# Surrogate-model predictions for known or invented materials (not simulated directly)

According to ML-r2SCAN, ordered NbIn$_{0.5}$Al$_{0.5}$ [P4/mmm, #123] has a real permittivity ε′ at 633 nm of 0.1.
According to ML-HSE06, Li$_2$Tl$_2$GeTe$_4$ [C222, #21] has an estimated lowest direct bandgap of 1.10 eV.